Estimates, from a fitted model

# ML-estimated energy gap [eV]; ML-estimated volume per atom [Å³]; ML-estimated Young's modulus E [GPa]
Eu₀.₁Gd₀.₉H₃O₃ 5.6 9.0 80
AlBr₆Fe 2.1 31 17.1
Sb0.01RuS1.89 1.4 14.7 313
AgCd₂InO₄ 2.1 14.3 82
cubic GaP₀.₃₄Sb₀.₆₆ [#216] 1.1 25 97
TlSe₀.₄S₀.₆ 0.9 27 33.2
NaPrS2 [R-3m] 3.4 24 68
Y(LiSe)3 2.7 21 65
cubic CsTi₀.₃₇W₁.₆₃S₆ [#227] 1.3 27 28.2
Nd₀.₉₂Gd₀.₀₈CrO₃ 3.1 11.5 247
Na3Zn3Si3As7 1.6 22 59
Ag₆BrO₅P 2.1 15.7 42.7
Be₂N₃Sb 3.1 9.8 288
Ca2Cu3ErO6 1.4 12.6 135
Ba3Ru2MgO9 1.3 13.8 151
AgS₄Tl₂V 1.6 25 26.4